All values below are estimates from a machine-learned model of what the named method would give, not calculations or measurements. Some random noise has been added.

If you need the interfacial work of separation (both surfaces relaxed, impurity retained by the one that binds it more strongly) for CuAu (101) deposited over 10.1 atoms/nm² of B on LiF (001) (remark: not checked against measurements), surrogate r2SCAN meta-GGA gives 0.2 J/m².
For interstitial Ag next to interstitial Ru in zinc-blende SiGe (F-43m, an ordered alloy), we find the surrogate HSE06 hybrid DFT binding energy (positive if they attract) (between neutral defects) to be 0.52 eV.
We report the surrogate r2SCAN+rVV10 interfacial work of separation (both surfaces relaxed, impurity retained by the one that binds it more strongly) for the Bi (0001)/B-terminated W2B (001) boundary decorated with H at 5.7 atoms per nm² (remark: this method has passed no lab check, and failed one on pairs that react) as 0.8 J/m².
If you need the pair binding energy (positive means attraction) for neutral pair from neutral constituents for the Br–Ag complex (Br_{Si}–Agᵢ) in diamond cubic silicon, surrogate HSE06 hybrid DFT gives 1.8 eV.
In the case of the As_Si substitutional defect at the plane of contact between Y5Ge3 and Si (111) (remark: an idealized interface), the interfacial dopant segregation energy from surrogate r2SCAN meta-GGA is -1.4 eV.
Using surrogate HSE06 hybrid DFT, we find that the attachment energy (one extra neutral interstitial joining a neutral cluster, positive if bound) for Hf at an interstitial site bound to the vacancy-centred SbV cluster in Si is 3.0 eV.
The predicted interface segregation energy (lowest-energy interface site minus semiconductor bulk site) for the As_Si substitutional defect sitting between the Ta2Ni film and the Si (001) surface (remark: an idealized interface), using surrogate r2SCAN meta-GGA, is about -0.6 eV.
Surrogate r2SCAN meta-GGA | substitutional P sitting between the YGa2 film and the SiGe (110) surface (remark: an idealized interface) | segregation energy per dopant atom | -1.2 eV
Applied to Be on Si's site next to Ru on Si's site in diamond cubic Si (Fd-3m), surrogate HSE06 hybrid DFT gives the association energy (neutral pair from neutral constituents, positive = bound) as 0.9 eV.
The predicted binding energy (positive if they attract) (between neutral defects) for the Br–Pd complex (Br_{O}–Pd_{Ti}) in rutile titania, using surrogate HSE06 hybrid DFT, is 2.9 eV.
With the surrogate HSE06 hybrid DFT functional, the binding energy E_b (neutral pair from neutral constituents, energy cost of separating the pair) for a complex of a substitutional Y atom and the vanadium interstitial in diamond-cubic Ge works out to 1.8 eV.
The surrogate HSE06 hybrid DFT number for the binding energy (positive if they attract) (between neutral defects) of tantalum substituting for silicon adjacent to beryllium substituting for silicon in zinc-blende SiGe (alloy with ordered site occupancy) is 0.9 eV.
In surrogate HSE06 hybrid DFT, the Eb (positive if bound) for neutral defects associated with the Al_i–Pd_B center in h-BN (P6_3/mmc) is 7.0 eV.
The surrogate HSE06 hybrid DFT value of the sequential binding energy (energy with which the preformed neutral cluster holds one further neutral interstitial) for an extra N atom between lattice sites trapped by a vacant site bordered by four Sn in substitutional positions in germanium is 3.17 eV.
Going by surrogate HSE06 hybrid DFT, the interstitial detachment energy (cost of moving the added interstitial far from the cluster, all species neutral) for the vacancy-dopant cluster P3V in Ge after capturing the Cu interstitial should be 3.4 eV.
